Rough figures, taken from calculations and perturbed at random

Formula & Space group & Case & Functional & Result \\
\hline
wurtzite GaN & - & fluorine-phosphorus pair (F$_{\mathrm{N}}$–P$_{\mathrm{N}}$) & approximate HSE06 & transition level below conduction band (+2/0) 1.37 eV \\
cubic Sc$_{2}$O$_{3}$ & Ia$\bar{3}$ & oxygen-site vacancy & approximate HSE06 & transition level below conduction band (+2/+1) 1.82 eV \\